Estimates for ideal, clean interfaces

## tetragonal Hf₃Ge₂(100)/tetragonal ZnGa₂S₄(100) interface
estimated r2SCAN+rVV10 results
remark: this method failed a lab check: work of separation
interface separation energy: 2.47 J m⁻²

## I4/mcm CoSn2(110) on I4/mmm WSi2(001)
estimated r2SCAN+rVV10 results
interface separation energy: 2.25 J m⁻²

## fcc Pd(110)/rhombohedral SrNiF₆(11-20) interface
estimated r2SCAN+rVV10 results
remark: this method failed a lab check: work of separation
interface separation energy: 1.53 J m⁻²

## hexagonal SrAg₅(10-10)/rhombohedral NaTmS₂(10-14) interface
estimated r2SCAN+rVV10 results
remark: this method failed a lab check: work of separation
interface separation energy: 1.14 J m⁻²

## CsCl-type NdHg(111)/layered antiperovskite Na₄OI₂(001) interface
estimated r2SCAN+rVV10 results
remark: this method failed a lab check: work of separation
interface separation energy: 0.4 J m⁻²

## C15 YRh₂(111)/cubic HoTl(111) interface
estimated r2SCAN+rVV10 results
interface separation energy: 3.53 J m⁻²

## I4122 CdAs2(100) on Pnma BaCu2Se2(001)
estimated r2SCAN+rVV10 results
interface separation energy: 1 J m⁻²

## α-MoGe₂(101)/bcc Ta(110) interface
estimated r2SCAN+rVV10 results
interface separation energy: 4.11 J m⁻²